# Surrogate-model predictions for known or invented materials

Crystal  Space group  System  Method  Ionization potential [eV]
RaSr5Sc3Ag3Te12  Pm  (110) surface, from the bulk band edges  ML-r2SCAN+rVV10  4.60
ZnGeO3 (zinc metagermanate)  No. 15  (001) slab, from the bulk band edges  ML-r²SCAN  7.06
AlF3  P42/m  (001) surface, from the bulk band edges  ML-r²SCAN  11.44
(140)-oriented FeNa2CsO3 surface  No. 62  from the bulk band edges  ML-r2SCAN+U  3.19